{"compound": "monoclinic ScNbV6W2", "space_group": "P2_1/c", "method": "ML-r2SCAN", "optical reflectivity R at 550 nm [%]": 56.9}
{"compound": "monoclinic Na2LaAcO2N2H2", "space_group": "C2/m", "method": "ML-PBE0", "estimated E_g (direct) [eV]": 3.80}